Estimates, from a fitted model

Columns: ML-estimated energy gap [electron-volts]; ML-estimated thermal conductivity λ [W/mK]
Ag3BeY3Sr3S10 = 2.6 1.12
In2.085Se2.91S0.09 (Fd-3m) = 1.6 1.08
Y2PbNF7 = 4.6 1.05
FeAl2Se4 = 1.9 2.94
Al0.02Ga0.98P = 2.3 45.7
SbAsS2O = 2.1 1.26
Zn2TeSe3 (P-6m2) = 1.5 1.28
LuBr3 = 5.3 1.48
V15SbRuSe25 = 0.41 1.38
K2Mo2Se0.56O6.44 = 2.4 1.48
Al3Se4 = 3.0 2.00
BaLaCuAs3 = 0.39 1.29
MnCeO3 = 1.3 3.44
K5Al0.1In0.9Mo4O16 = 3.8 1.50
AlMnBO4 = 5.3 5.8
K2.99Rb0.01Ga3Ge7Se20 = 2.3 0.73
As0.15P0.85F3 = 6.6 1.26
PbTe0.96Se0.04 = 0.29 1.81
Sn2SbS1.08Se0.92I3 = 1.6 0.462
Se0.75S0.25 = 2.0 1.37
SbKSe3 = 1.6 0.88
NbOs2O2I3 = 0.74 2.61
Nd0.74Sr0.26NiO2 = 1.3 2.73
Sn2MnNa2S6 = 1.9 1.20